Output of a DFT surrogate for materials that may not exist (not calculations)

HoScSe<sub>3</sub> in Pnma by ML-r²SCAN => vibrational free energy (600 K) -184 meV/atom